Rough figures, taken from calculations and perturbed at random.

Note on P incorporated on Ge or Si sites at the boundary between the Si0.5Ge0.5 layer and the underlying Si(001) (1.69×10¹⁴/cm²) (remark: the alloy is an ordered stand-in): E(impurity at interface) − E(impurity in bulk Si) with approximate hybrid DFT (HSE06) is about 0.00 eV.
In the case of Rh in the Au matrix (T = 550 K), the Gibbs energy of GB segregation from approximate DFT (r2SCAN) is -0.05 eV.
Note that the approximate r2SCAN+rVV10 work of separation for Cu3Au (111) bonded to lanthanum aluminate (11−20) (remark: this method failed a lab check: a work of adhesion's change between two substrates) is 1.06 J/m².
Within the approximate HSE06 + SOC approximation, the hole barrier from In0.5Ga0.5As0.9375P0.0625 into In0.25Al0.75As for In0.5Ga0.5As0.9375P0.0625/Al0.75In0.25As, (110) orientation, at the in-plane lattice constant of InP takes the value about 0.13 eV.
Estimated electron barrier from InGaO3 into Cu2O for Pn-3m Cu2O(111) on P63/mmc InGaO3(0001) (approximate r2SCAN+rVV10 with HSE06 band edges): 1.5 eV.
For a (10-11) grain boundary in Ru with O in hole 2, approximate HSE06 (Ansatz, on a learned potential's structure, coarse mesh) gives the segregation energy normalized by the number of defects as about -1.8 eV.
The approximate HSE06 + SOC result for the hole barrier from MgS0.1875Se0.8125 into Hg0.5625Mg0.4375S of MgSe0.8125S0.1875/Mg0.4375Hg0.5625S, (001) orientation, at the in-plane lattice constant of Hg0.5625Mg0.4375S is -0.5 eV.
For a vacancy of O next to a vacancy of O in alpha-Al2O3 (R-3c), the association energy (positive means attraction) for (Vac_O-Vac_O) (q = +1) formed from Vac_O (q = 0) + Vac_O (q = +1) at the approximate DFT (r2SCAN) level of theory is about 0.56 eV.
If approximate r2SCAN+rVV10 with HSE06 band edges is used for a tetragonal Zr9S2 (001)/monoclinic scandium tantalate (010) Schottky contact (remark: this method failed a lab check: a barrier's change between two metals on one substrate), the resulting Schottky barrier Φn is 1.1 eV.
Within the approximate HSE06 + SOC approximation, the segregation energy E_seg from the bulk for a substitutional aluminum impurity at the a-Ti0.50(Si,Ge)0.50-on-Si0.5Ge0.5 contact (sample 2, atomic plane 3, Si site 1, first shell of 2 Ge and 2 Si) takes the value about -0.80 eV.
Note on the complex formed by a N substitutional on O and a F substitutional on O (NO–FO) in ZrSiO4 (I41/amd): association energy (positive means attraction) for (F_O-N_O) (q = +1) formed from F_O (q = +1) + N_O (q = 0) with approximate hybrid DFT (HSE06) is 0.35 eV.
The approximate DFT (r2SCAN) value of the metastable (0/-) acceptor level above the valence band for the complex formed by interstitial H and a C substitutional on As (H_i–C_As) in zinc blende AlAs is about 1.71 eV.
Applied to GaAs/In0.125Al0.5625Ga0.3125As on GaAs(001), approximate HSE06 + SOC gives the hole barrier from GaAs into In0.125Al0.5625Ga0.3125As as 0.4 eV.
The approximate hybrid DFT (HSE06) prediction for the association energy (positive means attraction) for neutral defects of the complex formed by a Ti vacancy defect and a La substitutional on Sr (VTi–LaSr) in tetragonal TiSrO3 (remark: sensitive to the host's soft mode; the perfect host can distort, which the reference lacks; the host may rearrange around La_Sr–v_Ti(0); La_Sr–v_Ti can rearrange into a lower defect; the host may rearrange around v_Ti(0); v_Ti can rearrange into a lower defect) is about 1.6 eV.
The entry for the complex formed by interstitial Na and a B substitutional on Si (Na_i–B_Si) in quartz (SiO2) (P3221) records the approximate hybrid DFT (HSE06) (+/0) donor level below the conduction band as 7.15 eV.
